Learned estimates of DFT results for known or invented materials (not first-principles results):

[ML-HSE] orthorhombic MgGeN2 (magnesium germanium nitride) [Pna2_1], N self-interstitial (N(i)) (remark: further charges may be stable): (0/1-) CTL above the VBM = 2.85 eV
[ML-r2SCAN with HSE06 band edges] Zn4MgS5 [I-4], I on S's site, in the growth that favours it most (remark: further charges may be stable): defect formation energy at mid-gap = 0.78 eV